At the ML-DFT-r2SCAN level, Ba1 Cu1 O2 in Cmcm, #63 shows a vibrational free energy (100 K) of 44.0 meV/atom.
At the ML-r2SCAN+U level, Fe1 In2 O6 W1 in P1, #1 shows an elastic constant (C13) of 115 GPa.
According to ML-r2SCAN+rVV10, PdBi5 in Cm has a rms Fermi velocity of 7.20 ×10⁵ m/s.
According to ML-r2SCAN+rVV10, In1 Sc2 Se1 in P6₃/mmc, #194 has an interband ε2 (5 eV) of 8.04.